Machine-learning estimates, not calculations

Formula & Functional & Remark & Result \\
\hline
tetragonal TiAl (110)/orthorhombic NiSi (011) interface & ML-predicted r2SCAN+rVV10 & - & interface separation energy 3.02 J/m2 \\
γ′-Cu3Al (100)/cubic TmAu (111) interface & ML-predicted r2SCAN+rVV10 & - & interface separation energy 2.62 J/m2 \\
hexagonal Hf5Ge3 (10-11)/tetragonal Th2N2Te (103) interface & ML-predicted r2SCAN+rVV10 & this method failed a lab check: work of separation & interface separation energy 1.9 J/m2 \\
AgMg (110)/HfN (110) interface & ML-predicted r2SCAN+rVV10 & this method has passed no lab check, and failed one on pairs that react & work of interfacial separation per unit area 2.59 J/m2 \\
Ba (110)/VN (110) interface & ML-predicted r2SCAN+rVV10 & this method has passed no lab check, and failed one on pairs that react & work of interfacial separation per unit area 2.27 J/m2 \\
P-3m1 PtSe2(0001) on I41/amd CaCrO4(100) & ML-predicted r2SCAN+rVV10 & this method failed a lab check: work of separation & interface separation energy 0.37 J/m2 \\
P63/mcm Sc5Ge3(10-11) on Fddd TiGe2(111) & ML-predicted r2SCAN+rVV10 & - & interface separation energy 2.29 J/m2 \\
Pm-3m TiTc(110) on Pm-3m Sc3InN(110) & ML-predicted r2SCAN+rVV10 & - & interface separation energy 2.53 J/m2 \\